ML estimates for possibly hypothetical materials (not first-principles results)

GePuO6 (space group C2/c, #15) | ML-hybrid DFT (HSE06) | estimated Eg 3.1 eV
melt-quenched amorphous aluminum magnesium yttrium oxide (Mg/(Al+Mg+Y) = 0.2, Y/(Al+Mg+Y) = 0.04) | ML-r2SCAN+rVV10 (remark: a learned potential made the glass) | energy of formation ΔEf -3.2 eV atom⁻¹
AgIn3Sn intermetallic (space group P21/c, #14) | ML-DFT (r2SCAN) | plasma frequency ωp 5.4 eV
ordered SiTe0.5S1.5 (space group P21, #4) | ML-HSE06+D3 (remark: without LO-TO splitting) | highest Γ-point phonon frequency 603 cm⁻¹
Sn4As3/AlSb(001) | ML-DFT (r2SCAN) | interface energy per unit area 0.4 J/m2
ZrGa/H-terminated diamond(001) | ML-DFT (r2SCAN) | interface energy per unit area 1.8 J/m2
LaMg9Cr2N9 (space group P63/mmc) | ML-hybrid DFT (HSE06) | estimated Eg 1.7 eV
PtCoO2/Si(001) | ML-DFT (r2SCAN) | interface energy per unit area -4.8 J/m2
LuGaSi2O7 (space group P41212, #92) | ML-DFT (r2SCAN) | effective hole mass 7 m_e
BaSrPb intermetallic (space group Pnma, #62), Sr diffusing interstitially, ion charge: 2, path: the easiest | ML-HSE06 on a learned potential's paths | migration barrier Em 0.4 eV
C11H10ClCuN3O2 (space group P-1, #2) | ML-DFT (r2SCAN) (remark: without LO-TO splitting) | highest Γ-point phonon frequency 3357 cm⁻¹
thorium selenide ThSe2 (space group P-3m1, #164), absolute temperature 300 K | ML-r2SCAN+rVV10 | lattice contribution to thermal conductivity in the isotopically pure limit 6 W m⁻¹ K⁻¹
MgPt6Zn5 intermetallic (space group P-3m1, #164) | ML-r2SCAN, quasi-harmonic to first order | mean linear thermal expansion coefficient at room temperature from r2SCAN 12 ppm/K
AlV3NiPt3 (space group C2/m) | ML-DFT (r2SCAN) | estimated Eg 0.0 eV
TaN(10-10) (P-6m2) on top of cubic PbSe(110) | ML-r2SCAN+rVV10 with HSE06 band edges (remark: this method failed a lab check) | barrier height ΦBn 0.2 eV
Ce2W4O15 (space group P-1), (1-21) surface, from the bulk band edges | ML-DFT (r2SCAN) | ionization potential 5.3 eV
calcium niobium oxide Ca4Nb2O9 (space group P63/m, #176) | ML-DFT (r2SCAN) | orientation-averaged linear expansion coefficient α(300 K) 10 ppm/K
YNi2Ga intermetallic (space group Pnma, #62), Ga_Ni + Ni_Ga antisite pair, charge: 0 | ML-DFT (r2SCAN) | close anti-site pair energy 1.0 eV
hexagonal Dy(0001) on top of hexagonal AlTi4N3(0001) | ML-r2SCAN+rVV10 (remark: this method failed a lab check) | separation work 3.4 J/m2
Pr2O2Te (space group I4/mmm) | ML-DFT (r2SCAN) | effective mass of electrons 1.9 m_e
ordered Zr0.25Ti0.75O2 (space group P-1, #2), O interstitial | ML-r2SCAN with HSE06 band edges (remark: further charges may be stable) | (+/0) defect level above the top of the valence band 1.2 eV
melt-quenched amorphous Ge–Si–Sb–Te (53 at.% Ge, 24 at.% Si, 13 at.% Sb and 10 at.% Te) | ML-r2SCAN+rVV10 (remark: a learned potential made the glass) | mass per unit volume 5.0 g/cm3
Sc5FeCu4 intermetallic (space group P4/mmm, #123), (001) surface plane | ML-DFT (r2SCAN) | electron work function 3.9 eV
SrTi0.25Hf0.75O3/PbSnO3 heterostructure on BaZr0.5Sn0.5O3(001) | an ML model of a dielectric-dependent hybrid+SOC (remark: this method failed a lab check) | conduction-band edge of PbSnO3 above that of SrHf0.75Ti0.25O3 -1.0 eV
lanthanum calcium telluride La2Ca2Te5 (space group P21/m, #11) | ML-r2SCAN+rVV10 | estimated Eg 1.0 eV
CuFe2PtO4 (space group R-3m) | ML-r2SCAN+U | shear modulus μ 52 GPa
a-Co–Fe–B (46 at.% Co, 16 at.% Fe and 38 at.% B) | ML-DFT (r2SCAN) (remark: a learned potential made the glass) | energy of formation ΔEf 0.0 eV atom⁻¹
IrO2(110)–monolayer Sb2Te3 interface | ML-r2SCAN+rVV10 | unrelaxed work of adhesion 1.4 J/m2
Rb2MnZr3O2Cl12 (space group P2/m, #10) | ML-PBEsol+U (remark: without LO-TO splitting) | highest Γ-point phonon frequency 698 cm⁻¹
barium aluminum antimonide Ba3Al2Sb4 (space group Pnma, #62) | ML-DFT (r2SCAN) | εs 18
CaAl2ZrO6 (space group P21/c) | ML-DFT (r2SCAN) | formation enthalpy -3.4 eV atom⁻¹
amorphous Ge4Sb5Se91 | ML-DFT (r2SCAN) (remark: a learned potential made the glass) | εs 10